According to ML-r2SCAN+rVV10, the point defect V_O⁰ in Sr₅Cu₂O₈ (I4/mmm, #139) (O-rich) has a formation energy of 1.94 eV.